Estimated by a model fitted to DFT

Calculations on interstitial Pd with charge +2 in SiO2 (α-quartz) with ML-estimated r2SCAN yield a hopping barrier for long-range diffusion of 0.46 eV. With ML-HSE06, we obtain for interstitially diffusing Mn, q = +1 in MgO (rock-salt) an energy barrier for diffusion (excluding formation) of 0.38 eV. With ML-r2SCAN, we obtain for the +2 state of Ag_C + V_C complex in C [Fd-3m] (diamond-cubic) a migration barrier of 8.51 eV. Calculations on interstitial Br diffusion in ZnSe [F-43m] (zinc-blende, charge -1) with ML-HSE06 yield a migration barrier of 0.87 eV. With surrogate HSE06, we obtain for I on the Si site paired with a Si vacancy carrying total charge +1 in 3C-SiC a kinetic barrier to long-range diffusion of 5.93 eV. Calculations on the Ni_Zr-V_Zr pair [-2] in ZrO2 [P21/c] (monoclinic) with ML-predicted HSE06 yield a migration barrier of 3.12 eV. Calculations on the -2 state of S atom at an interstitial site in Sc2O3 [Ia-3] (bixbyite) with ML-predicted r2SCAN yield a migration barrier of 1.95 eV. With surrogate r2SCAN, we obtain for N-site Se with an adjacent N vacancy [+2] in wurtzite GaN a migration barrier of 4.29 eV. Calculations on the +2 state of Ta_int in HfZrO4 [Pc] (ordered ferroelectric) with estimated r2SCAN yield an energy barrier for diffusion (excluding formation) of 2.41 eV. With estimated r2SCAN, we obtain for interstitial Se with charge +6 in monoclinic HfO2 a diffusion barrier of 2.73 eV. Calculations on the +1 state of the interstitial N atom in rhombohedral YOF with ML-predicted r2SCAN yield a diffusion barrier of 1.4 eV. With ML-r2SCAN, we obtain for the Fe interstitial in charge state +3 in TiO2 (rutile) a diffusion barrier of 1.05 eV. With surrogate HSE06, we obtain for Au migration by the interstitial mechanism in YF3 [Pnma] (orthorhombic, charge +3) a migration barrier of 2.01 eV. With ML-estimated r2SCAN, we obtain for Te_O bound to a nearest-neighbour O vacancy [0] in β-Ga2O3 a migration barrier of 3.59 eV. Calculations on interstitially diffusing S in charge state -2 in Y3Al5O12 (garnet) with ML-estimated HSE06 yield a migration enthalpy of 1.18 eV. With surrogate HSE06, we obtain for the -4 state of Ba_Al with a neighbouring V_Al in θ-Al2O3 an activation energy for migration of 3.01 eV. Calculations on the -2 state of vacancy-mediated Sb_Si (V_Si partner) in Si [Fd-3m] (diamond-cubic) with ML-estimated HSE06 yield a migration barrier of 1.29 eV. With ML-estimated r2SCAN, we obtain for the +1 state of the interstitial Br atom in rutile SnO2 a migration energy of 0.49 eV. Calculations on interstitial Nb diffusion in HfSiO4 [I41/amd] (zircon-type, charge +1) with surrogate r2SCAN yield a migration barrier of 0.66 eV. With ML-predicted r2SCAN, we obtain for the -1 state of vacancy-mediated Au_Ge (V_Ge partner) in Ge (diamond-cubic) a hopping barrier for long-range diffusion of 1.03 eV. Calculations on P atom at an interstitial site with charge +3 in CdTe (zinc-blende) with surrogate r2SCAN yield a kinetic barrier to long-range diffusion of 0.96 eV. Calculations on Co_i carrying total charge 0 in crystalline InGaZnO4, with Ga and Zn ordered in rows with estimated r2SCAN yield a kinetic barrier to long-range diffusion of 0.44 eV. Calculations on the +3 state of As(i) in AlN [P63mc] (wurtzite) with estimated r2SCAN yield a migration barrier of 1.58 eV. With ML-r2SCAN, we obtain for Li in interstitial configuration, q = +1 in bulk 2H-WS2 a long-range migration barrier of 0.58 eV.